Estimates from a network trained on simulations for known or invented materials (not calculations)

ML-HSE gives SrSnB2S6 (space group R-3, rhombohedral) a predicted band gap of 2.0 eV.
ML-r2SCAN with HSE06 band edges predicts that a N-on-O substitution in CaTe2O5 (space group P2_1/c, monoclinic) (remark: further charges may be stable) has a transition level above valence band (0/-1) of 1.7 eV.
ML-r²SCAN gives RbSc3Te5(100) surface (space group C2/m, monoclinic) a surface energy of 0.3 J/m2.
ML-r²SCAN gives a neutral Sb vacancy in LiSi6Sb4 (space group P1, triclinic) (antimony-rich environment) a defect formation energy of 1.5 eV.